MoTbSrKO6 (space group F-43m, cubic)
functional: ML-r2SCAN
atomic volume: 14.2 Å3/atom

GaNiZr4 (space group I422, tetragonal)
functional: ML-r2SCAN
atomic volume: 19.3 Å3/atom

U4YN6 (space group Cmcm, orthorhombic)
functional: ML-r2SCAN
theoretical density: 11.6 g/cm^3

Ta3LaO9 (space group Pnma, orthorhombic), Ti incorporated on the Ta sublattice (TiTa)
functional: ML-HSE06
remark: further charges may be stable
transition level ε(0/−) measured down from the CBM: 3.51 eV